ML-r²SCAN with hybrid band edges predicts that the interface between amorphous La0.7Lu0.3O1.5 and GaN (remark: a learned potential made the glass; this method failed a lab check) has a conduction band lineup (insulator measured from the semiconductor) of 1.6 eV.

ML-r²SCAN with hybrid band edges gives the interface between amorphous Sc0.7Ti0.3O1.2N0.3 and single-layer MoS2 (remark: a learned potential made the glass; this method failed a lab check) a conduction band lineup (insulator measured from the semiconductor) of 1.7 eV.

ML-r²SCAN with hybrid band edges predicts that the interface between amorphous Y0.7Mg0.3O1.35 and single-layer WSe2 (remark: a learned potential made the glass; this method failed a lab check) has a conduction band lineup (insulator measured from the semiconductor) of 2.7 eV.

ML-r²SCAN with hybrid band edges predicts that amorphous Ba0.8Al0.2O1.1 on Ge (remark: a learned potential made the glass; this method failed a lab check) has a conduction band lineup (insulator measured from the semiconductor) of 2.1 eV.

ML-r²SCAN with hybrid band edges predicts that the interface between amorphous Mg2V2O7 and GaAs (remark: a learned potential made the glass; this method failed a lab check) has a conduction band lineup (insulator measured from the semiconductor) of 1.0 eV.

ML-r²SCAN with hybrid band edges gives the interface between amorphous Sc0.8Al0.2O1.29N0.14 and single-layer WSe2 (remark: a learned potential made the glass; this method failed a lab check) a conduction band lineup (insulator measured from the semiconductor) of 2.0 eV.

ML-r²SCAN with hybrid band edges predicts that amorphous Si0.8Ta0.2O2.1 on InGaAs2 (remark: a learned potential made the glass; this method failed a lab check) has a conduction band lineup (insulator measured from the semiconductor) of 3.5 eV.

ML-r²SCAN with hybrid band edges predicts that the interface between amorphous Ga0.6Y0.4O1.5 and 4H-SiC (remark: a learned potential made the glass; this method failed a lab check) has a conduction band lineup (insulator measured from the semiconductor) of -0.4 eV.